| Compound | Method | Remark | Barrier height ΦBn [eV] |
|---|---|---|---|
| interface between WSi2 and ZnO(0001) | ML-r²SCAN with HSE06 band edges | this method failed a lab check | -0.57 |
| interface between Sc3Si5 and AlGaN2(000-1) | ML-r²SCAN with HSE06 band edges | this method failed a lab check | 1.24 |
| interface between PtGe2 and GaN(10-10) | ML-r²SCAN with HSE06 band edges | this method failed a lab check | 1.05 |
| interface between LaGe and 6H-SiC(0001) | ML-r²SCAN with HSE06 band edges | this method failed a lab check | 0.77 |
| Pt3In on Si(001) | ML-r²SCAN with HSE06 band edges | this method failed a lab check | 0.67 |
| TaPd2 on AlGaN2(0001) | ML-r²SCAN with HSE06 band edges | this method failed a lab check | 1.40 |
| interface between ZrNi and Si(111) | ML-r²SCAN with HSE06 band edges | this method failed a lab check | 0.35 |
| interface between NbNi3 and Si(111) | ML-r²SCAN with HSE06 band edges | this method failed a lab check | 0.53 |
| interface between FeCo2Si and diamond(100) | ML-r²SCAN with HSE06 band edges | this method failed a lab check | 4.35 |
| interface between Ti2N and diamond(110) | ML-r²SCAN with HSE06 band edges | this method failed a lab check | 4.34 |
| NiB on ZnO(000-1) | ML-r²SCAN with HSE06 band edges | this method failed a lab check | -0.12 |
| interface between HfGa3 and ZnO(000-1) | ML-r²SCAN with HSE06 band edges | this method failed a lab check | 0.07 |
| interface between Mo and diamond(100) | ML-r²SCAN with HSE06 band edges | this method failed a lab check | 4.15 |
| La3Sn7 on AlN(000-1) | ML-r²SCAN with HSE06 band edges | this method failed a lab check | 2.99 |
| interface between TaS2 and AlGaN2(0001) | ML-r²SCAN with HSE06 band edges | this method failed a lab check | 1.03 |
| interface between YPt2 and 4H-SiC(000-1) | ML-r²SCAN with HSE06 band edges | this method failed a lab check | 1.08 |
| YGe on AlAs(001) | ML-r²SCAN with HSE06 band edges | this method failed a lab check | 0.53 |
| interface between VPd2 and InGaAs2(001) | ML-r²SCAN with HSE06 band edges | this method failed a lab check | 0.01 |
| interface between VPd2 and 3C-SiC(100) | ML-r²SCAN with HSE06 band edges | this method failed a lab check | 0.63 |
| interface between Au5Sn and ZnO(0001) | ML-r²SCAN with HSE06 band edges | this method failed a lab check | -0.06 |
| interface between Ta2Ni and diamond(110) | ML-r²SCAN with HSE06 band edges | this method failed a lab check | 4.34 |
| LaNi3 on diamond(111) | ML-r²SCAN with HSE06 band edges | this method failed a lab check | 3.98 |
| interface between IrGa and InAlAs2(001) | ML-r²SCAN with HSE06 band edges | this method failed a lab check | 0.55 |
| ZrGe2 on Ge(001) | ML-r²SCAN with HSE06 band edges | this method failed a lab check | 0.53 |
| ZrZn2 on Ge(001) | ML-r²SCAN with HSE06 band edges | this method failed a lab check | 0.42 |
| interface between Ti2In5 and Cd2SeTe(001) | ML-r²SCAN with HSE06 band edges | this method failed a lab check | -0.05 |
| interface between RhSi and c-BN(001) | ML-r²SCAN with HSE06 band edges | this method failed a lab check | 3.16 |
| interface between ScPt and O-terminated diamond(111) | ML-r²SCAN with HSE06 band edges | this method failed a lab check | 4.16 |
| interface between Y3Au2 and Ga2AsSb(001) | ML-r²SCAN with HSE06 band edges | this method failed a lab check | -0.13 |
| interface between VP and diamond(100) | ML-r²SCAN with HSE06 band edges | this method failed a lab check | 4.07 |
| interface between FeB4 and InGaAs2(001) | ML-r²SCAN with HSE06 band edges | this method failed a lab check | -0.09 |
| Au3In on AlGaN2(0001) | ML-r²SCAN with HSE06 band edges | this method failed a lab check | 1.66 |